At the ML-r2SCAN meta-GGA level, Li₆Ca₃Y₂Ta₆P₂O₂₉ (space group C2/c, monoclinic) shows an electron band mass of 2.12 mₑ. At the ML-DFT (PBEsol) level, La₆RhIr₃(021) surface (space group P2₁/m, monoclinic) shows a surface energy per unit area of 0.81 J/m2. At the ML model of the study of adsorption in HSE06+D4 (starting from r2SCAN's structures) level, the (210) surface of NbGaSi (space group Pnma) shows an energy of adsorption of CH₃ from the D4-corrected HSE06 hybrid functional of 0.29 eV. At the ML-r2SCAN meta-GGA level, CsBaNpO₄(011̄) surface (space group P1̄, triclinic) (from the bulk band edges) shows an E_vac − E_VBM of 2.47 eV. At the ML-r2SCAN with hybrid band edges level, the amorphous Mg₂B₂O₅/4H-SiC heterojunction (remark: a learned potential made the glass; this method failed a lab check) shows a conduction band offset (insulator relative to the semiconductor) of 1.59 eV. According to ML-r2SCAN+rVV10, RbTmS₂ (space group R3̄m, rhombohedral) (remark: without LO-TO splitting) has a maximum zone-center phonon frequency (no LO-TO splitting) of 285 cm-1. According to ML-r2SCAN meta-GGA, Cr₅Si₃Hg(101̄0) surface (space group P6₃/mcm, hexagonal) has an energy of hydrogen adsorption with the regularized-restored SCAN (r²SCAN) functional of -0.60 eV. At the ML-r2SCAN+rVV10 level, HgBiAs (space group Cmcm, orthorhombic) shows a Drude plasma frequency of 5.60 eV.